Formula  Symmetry  System  Theory  Remark  Result
Ba3Fe2N4  Imm2  evaluated at temperature T = 300 K  ML-DFT (r2SCAN)  -  isotopically pure lattice thermal conductivity 2.6 W/(m K)
CdTeP2  I-42d  P_Cd center  ML-DD-RSH-CAM  further charges may be stable  transition level above valence band (+1/0) 0.7 eV